Values estimated by a neural network for possibly hypothetical materials.

[ML-r2SCAN] Sc2NiZn intermetallic (P4/mmm, tetragonal): 33 component of the elastic stiffness tensor in Voigt notation = 133 GPa